Surrogate-model predictions

Compound	Space group	System	Method	Result
4H-SiC	-	Cu interstitial carrying total charge -1	ML-r2SCAN	energy barrier for diffusion (excluding formation) 1.53 eV
AlAs	-	Mo(Al) diffusing via V(Al) in the -2 charge state, zinc-blende	ML-estimated r2SCAN	rate-limiting migration barrier 2.33 eV
C	Fd-3m	Mg_C + V_C complex in charge state +2, diamond-cubic	ML-estimated r2SCAN	migration barrier 7.79 eV
InP	F-43m	interstitial Ni carrying total charge +2, zinc-blende	ML-predicted r2SCAN	activation energy for migration 0.99 eV
fcc Ag	-	vanadium–vacancy pair moving on the silver sublattice	ML-estimated r2SCAN	migration barrier 0.56 eV
HfO2	Pca21	In_Hf-V_Hf pair carrying total charge -5, polar orthorhombic	ML-estimated r2SCAN	migration barrier 2.34 eV
ZnO	-	mobile interstitial Al in charge state +1, wurtzite	ML-estimated HSE06	energy barrier for diffusion (excluding formation) 1.09 eV
ZnSe	F-43m	Si hopping via vacancies, zinc-blende, on Zn's site, paired with a vacancy of Zn, charge 0	ML-HSE06	diffusion barrier 2.08 eV
CdTe	F-43m	P interstitial with charge +1, zinc-blende	estimated r2SCAN	rate-limiting migration barrier 0.58 eV
α-quartz SiO2	-	interstitial Cu atom, q = -1	ML-predicted HSE06	migration barrier 0.18 eV
GaN	P63mc	Sr migration by the vacancy mechanism, wurtzite, on Ga's site, paired with a vacancy of Ga, charge -4	surrogate r2SCAN	energy barrier for diffusion (excluding formation) 2.55 eV
GeO2	-	Fe_i, q = +1, rutile	estimated r2SCAN	migration barrier 0.43 eV
GaAs	F-43m	diffusing Fe interstitials, q = 0, zinc-blende	surrogate r2SCAN	migration barrier 0.54 eV
ZnS	-	As_S–V_S pair in charge state +3, zinc-blende	ML-predicted r2SCAN	activation energy for migration 1.68 eV
rutile TiO2	-	+2 state of the W interstitial	ML-estimated r2SCAN	diffusion barrier 1.86 eV
SrTiO3	-	P_int^-1, tetragonal	surrogate r2SCAN	activation energy for migration 1.23 eV